ML-r2SCAN meta-GGA gives B1 C3 Ti4 [P6₃/mmc, no. 194] a transverse sound velocity of 6.10 km/s.
ML-r2SCAN+U predicts that Ni2CoV3(PS4)6 [P1] has a transverse sound velocity of 2.45 km/s.
ML-r2SCAN meta-GGA gives La8Y2Mg [C2/m] a transverse sound velocity of 1.64 km/s.
ML-r2SCAN meta-GGA predicts that Mg2 Mo1 Ni9 [R3m, no. 160] has a transverse sound velocity of 3.32 km/s.
ML-r2SCAN meta-GGA predicts that AlTa4N5 [P3m1] has a transverse sound velocity of 3.79 km/s.
ML-r2SCAN+rVV10 gives CuSe6F5 [Cmcm] a transverse sound velocity of 1.40 km/s.
ML-r2SCAN meta-GGA predicts that Mg4 Pt1 S3 [P4/mmm, no. 123] has a transverse sound velocity of 3.14 km/s.
ML-r2SCAN+rVV10 predicts that C4 N6 Pb1 [Pnma, no. 62] has a transverse sound velocity of 1.65 km/s.
ML-r2SCAN meta-GGA gives La5 Si6 Zn1 [Immm, no. 71] a transverse sound velocity of 2.97 km/s.
ML-r2SCAN meta-GGA predicts that LaGa [P-1] has a transverse sound velocity of 1.95 km/s.
ML-r2SCAN+rVV10 predicts that K2 Pt3 Se6 U1 [Fmmm, no. 69] has a transverse sound velocity of 1.37 km/s.
ML-r2SCAN meta-GGA predicts that HfNb5C4 [C2/m] has a transverse sound velocity of 3.75 km/s.
ML-r2SCAN meta-GGA gives Al2 Ba2 Sn2 Y1 [Immm, no. 71] a transverse sound velocity of 2.25 km/s.
ML-r2SCAN meta-GGA gives Mn1 Pt2 Ti1 [P4/mmm, no. 123] a transverse sound velocity of 2.56 km/s.
ML-r2SCAN meta-GGA gives YMg9GaSn5 [Cmmm] a transverse sound velocity of 2.34 km/s.
ML-r2SCAN meta-GGA gives Mn (elemental manganese) [P4₁32, no. 213] a transverse sound velocity of 3.26 km/s.
ML-r2SCAN+rVV10 gives Gd2ICl5 [Pm] a transverse sound velocity of 1.73 km/s.
ML-r2SCAN+rVV10 predicts that Li2GdUBi2S8 [Imma] has a transverse sound velocity of 2.05 km/s.
ML-r2SCAN meta-GGA predicts that Mo1 P7 Tb3 [Cmcm, no. 63] has a transverse sound velocity of 3.25 km/s.
ML-r2SCAN meta-GGA gives Bi1 Nd1 S3 [P2₁/m, no. 11] a transverse sound velocity of 2.23 km/s.
ML-r2SCAN meta-GGA gives HfAg3Os2 [P4mm] a transverse sound velocity of 2.03 km/s.
ML-r2SCAN meta-GGA predicts that In1 Si1 Ta2 [I4/mmm, no. 139] has a transverse sound velocity of 2.41 km/s.
ML-r2SCAN meta-GGA gives ZnCoCuAl [F-43m] a transverse sound velocity of 3.17 km/s.
ML-r2SCAN meta-GGA gives Al4 Mg2 O18 Si5 [P1, no. 1] a transverse sound velocity of 4.23 km/s.
ML-r2SCAN+rVV10 gives Ge1 In1 Se3 [R-3, no. 148] a transverse sound velocity of 1.79 km/s.
ML-r2SCAN meta-GGA gives C3 Cr2 Nb4 P3 [C2/c, no. 15] a transverse sound velocity of 4.56 km/s.
ML-r2SCAN+rVV10 predicts that Ag4 H6 K1 Mn2 O4 P1 [Fdd2, no. 43] has a transverse sound velocity of 1.81 km/s.
ML-r2SCAN meta-GGA predicts that Ca3 Ir21 La10 Ni6 [P-1, no. 2] has a transverse sound velocity of 2.05 km/s.
ML-r2SCAN meta-GGA gives Cu2 Ga2 S3 Se1 [C2, no. 5] a transverse sound velocity of 2.83 km/s.
ML-r2SCAN meta-GGA predicts that Cu1 Ge2 Pt1 Si1 Sr1 [Fmmm, no. 69] has a transverse sound velocity of 2.39 km/s.
ML-r2SCAN meta-GGA gives S1 Sc8 Sn3 Te4 [R-3m, no. 166] a transverse sound velocity of 2.78 km/s.
ML-r2SCAN meta-GGA gives Al5 Ba1 Ir2 [Immm, no. 71] a transverse sound velocity of 2.53 km/s.